Surrogate-model predictions

## Cu6Sn5 (100) on LuPd (100)
estimated r2SCAN+rVV10 results
work of separation: 2.71 J/m²

## Ge4As2Te7 (0001) on SiO2 (100) [P4_32_12]
estimated r2SCAN+rVV10 results
work of separation: 1.22 J/m²

## P2/c Lu2WO6(100) on R-3c Ga2O3(01-12)
estimated r2SCAN+rVV10 results
work of separation: 1.55 J/m²

## hexagonal Co (0001) on LiI (100)
estimated r2SCAN+rVV10 results
remark: this method failed a lab check: work of separation
work of separation: 0.6 J/m²

## TiAl (101)/N-ended Ta2N (0001) (ε-Fe2N type)
estimated r2SCAN+rVV10 results
remark: this method has passed no lab check, and failed one on pairs that react
work of separation: 3.73 J/m²

## MgAu (110) on NbIr3 (100)
estimated r2SCAN+rVV10 results
work of separation: 3.37 J/m²

## Ba2MgWO6 (111) on K2SO4 (100)
estimated r2SCAN+rVV10 results
work of separation: 1 J/m²

## I4/mmm TiH2(112) on F-43m YNiBi(100)
estimated r2SCAN+rVV10 results
remark: this method failed a lab check: work of separation
work of separation: 2.11 J/m²

## LaS (100) on PbI2 (0001)
estimated r2SCAN+rVV10 results
remark: this method failed a lab check: work of separation
work of separation: 0.51 J/m²

## WSe2 (0001) on rhombohedral CuAlO2 (11-20)
estimated r2SCAN+rVV10 results
work of separation: 0.44 J/m²

## HfMo2 (100) on CdCN2 (01-12)
estimated r2SCAN+rVV10 results
remark: this method failed a lab check: work of separation
work of separation: 2.37 J/m²

## Ba2ZnO3 (001) on MgGeAs2 (100)
estimated r2SCAN+rVV10 results
work of separation: 1.36 J/m²